Estimated by a model fitted to DFT

With surrogate r²SCAN+rVV10, we obtain for a film of SnS2(0001) (P-3m1) on PrCuS2(001) (P21/c) an interface separation energy of 0.32 J/m2.